Compound	Symmetry	System	Functional	Result
Zr4NbPd2W	P-1	-	ML-DFT (r2SCAN)	elastic anisotropy index Aᵁ 0.5
tetragonal Al4 Ga2 Mn1 Ta1	P4/mmm	-	ML-DFT (r2SCAN)	maximum on-site magnetic moment 2.7 μ_B
monoclinic La6 Nb1 O5	C2/m	-	ML-DFT (r2SCAN)	first (lowest) plasmon energy 10 eV
monoclinic Ca3 N6 Ti2 Zr1	C2/m	at 300 K	ML-DFT (r2SCAN)	phonon thermal conductivity parallel to c 5 W m-1 K-1
orthorhombic Ni2 O5 Sc2	Cmcm	-	ML-r2SCAN+U	mean atomic volume 11 Å3/atom
SrCaZnN2	I4mm	-	ML-DFT (r2SCAN)	Young's modulus 102 GPa
TcMn2C	P63/mmc	-	ML-DFT (r2SCAN)	Young's modulus 278 GPa
triclinic As2 Cd1 O1 Sr2 Zn1	P1	-	ML-DFT (r2SCAN)	E$_{CB2}$ − E$_{CB1}$ 0.6 eV
orthorhombic Ca1 Rh1 Sn3	Cmcm	-	ML-DFT (r2SCAN)	ε$_{2}$ at 0.75 eV excluding the intraband (Drude) term 46
orthorhombic Fr4 P2 S6 Se3	Fdd2	-	ML-hybrid DFT (HSE06)	predicted band gap in the presence of spin-orbit coupling 3.0 eV
Cs4Na2Y2Lu4Si3Te18	P-1	-	ML-r2SCAN+rVV10	predicted smallest direct gap including spin–orbit coupling (SOC) 1.3 eV
triclinic Al2 Ca1 O6 Si1	P$\bar{1}$	-	ML-DFT (r2SCAN)	Debye temperature 754 K
rhombohedral F6 Mg1 Mn2	R3	-	ML-r2SCAN+U	phonon contribution to the Helmholtz free energy (T = 100 K) 48 meV/atom
monoclinic Au3 Ca3 Ga8	C2/m	-	ML-DFT (r2SCAN)	ε$_{1}$ at 633 nm -10
orthorhombic Au1 Ca6 Pt1 Sn2	Cmcm	-	ML-DFT (r2SCAN)	C$_{13}$ 28 GPa
tetragonal Cd1 Cu2 Si1 Te4	I$\bar{4}$2m	-	ML-r2SCAN+rVV10	C$_{33}$ 74 GPa